Learned estimates of DFT results for materials that may not exist (not calculations).

Formula	Space group	Method	Transverse sound speed [km/s]
Ge4O11V2	Pna2_1, #33	ML-r2SCAN+U	3.41
La4Al6O19 (lanthanum aluminum oxide)	I23, #197	ML-r2SCAN meta-GGA	3.52
MnNiOs3Rh5	C2/m	ML-r2SCAN meta-GGA	3.19
Bi2BrS4Y	P4/mmm, #123	ML-r2SCAN meta-GGA	2.08
RaAgTeF	P4/nmm	ML-r2SCAN meta-GGA	1.59
CaLa2TiAs4	P2/m	ML-r2SCAN+rVV10	2.81
NbW2B4 (niobium tungsten boride)	Immm, #71	ML-r2SCAN meta-GGA	4.28
NiGe4	I4/mmm	ML-r2SCAN meta-GGA	2.57
Cd5In2O10	Cc	ML-r2SCAN meta-GGA	2.09
LaMgTiN3 (lanthanum magnesium titanium nitride)	C2/c, #15	ML-r2SCAN meta-GGA	3.56
Re2Si (rhenium silicide)	P-62m, #189	ML-r2SCAN meta-GGA	2.73
Ti2Co2O (titanium cobalt oxide)	Pm, #6	ML-r2SCAN meta-GGA	3.51